Properties predicted by machine learning for real and hypothetical materials (not simulated directly)

When P63mc CdS(11-20) on Pbcn CaNb2O6(100) is calculated with ML-r2SCAN+rVV10 with HSE06 band edges, the barrier height for holes going from the film to the substrate is 1.06 eV.
We ran ML-r2SCAN+rVV10 with HSE06 band edges on CsO (011) (Immm) covered by Ag2O3 (110) (Fdd2) and found that its barrier height for holes going from the film to the substrate is -0.63 eV.
When Cu3VSe4 (110) (P-43m) covered by C (110) (Fd-3m) is calculated with ML-r2SCAN+rVV10 with HSE06 band edges, the barrier height for holes going from the film to the substrate is -0.80 eV.
When SnO2 (110) (P4_2/mnm) covered by AgScO2 (11-20) (R-3m), coincidence cell 2 is calculated with ML-r2SCAN+rVV10 with HSE06 band edges, the barrier height for holes going from the film to the substrate is 1.75 eV.
When BaTiF6 (01-12) (R-3m) covered by Mg2Sn (110) (Fm-3m) is calculated with ML-r2SCAN+rVV10 with HSE06 band edges, the barrier height for holes going from the film to the substrate is 6.17 eV.
When Ibam Na3AgO2(001) on I-42d CuAlTe2(103) is calculated with ML-r2SCAN+rVV10 with HSE06 band edges, the barrier height for holes going from the film to the substrate is -0.07 eV.
When Fd-3m La2Hf2O7(110) on F-43m InP(100) is calculated with ML-r2SCAN+rVV10 with HSE06 band edges, the barrier height for holes going from the film to the substrate is -2.64 eV.
We ran ML-r2SCAN+rVV10 with HSE06 band edges on MoS2 (0001) (P6_3/mmc) covered by BiNbO4 (010) (Pnna) and found that its barrier height for holes going from the film to the substrate is -0.28 eV.
When CoAl2O4 (100) (Fd-3m) covered by ZnIn2Se4 (001) (I-4) is calculated with ML-r2SCAN+rVV10 with HSE06 band edges, the barrier height for holes going from the film to the substrate is 0.99 eV.
When P63/mmc MoS2(0001) on P4/nmm LaOF(101), fit 2 is calculated with ML-r2SCAN+rVV10 with HSE06 band edges, the barrier height for holes going from the film to the substrate is 1.09 eV.
We ran ML-r2SCAN+rVV10 with HSE06 band edges on F-43m ZnSe(110) on Cmcm MgTi2O5(001) and found that its barrier height for holes going from the film to the substrate is 2.05 eV.
We ran ML-r2SCAN+rVV10 with HSE06 band edges on Pnnm RuSb2(101) on Pm-3m TlCl(100) and found that its barrier height for holes going from the film to the substrate is 1.29 eV.